formula	symmetry	case	functional	remark	result
cubic Mn	P4₁32, No. 213	W in dilute solid solution	ML-r2SCAN	-	E_sol relative to the pure solute element 0.62 eV
BiRhP	P213	-	ML-r2SCANh	-	predicted electronic band gap 0.00 eV
monoclinic Mg₂NiO₁₂UW₂ (010) surface	P2/c, No. 13	-	ML-r2SCAN	-	ionization potential (IP) 6.70 eV
orthorhombic B₂KO₆V	Cmc2₁, No. 36	-	ML-HSE06	-	predicted electronic band gap 4.01 eV
LaTi2Pd9	P4/mmm	-	ML-r2SCAN	-	formation energy from the elements -0.70 eV atom⁻¹
cubic CaSe(100)/tetragonal AgAlS₂(101) heterojunction	-	-	ML-r2SCAN+rVV10 with HSE06 band edges	-	valence band discontinuity ΔE_v (positive if higher in CaSe) 0.38 eV
monoclinic TaTi₂₉PbS₃₂ (tantalum titanium lead sulfide)	Pc, No. 7	-	ML-r2SCAN	-	predicted electronic band gap 0.00 eV
BaCo2Sn2	I4/mmm	Sn and Co on each other's sites, charge: 0	ML-r2SCAN	-	energy cost of swapping two nearby atoms 2.03 eV
monoclinic CsGe₂InO₆	C2/c, No. 15	-	ML-r2SCAN	-	hole mass 5.4 m₀
monoclinic C₄N₄TiYZr₈ (203̄) surface	Cm, No. 8	-	ML-RPBE	-	DFT-RPBE OH adsorption energy -1.85 eV
film of Pd₂Si on SiGe(001)	-	-	ML-r2SCAN with HSE06 band edges	this method failed a lab check	n-type Schottky barrier height 0.76 eV
cubic RuSi(110) on orthorhombic Sb₂S₃(100)	-	-	ML-r2SCAN+rVV10	this method failed a lab check	W_sep 1.28 J m⁻²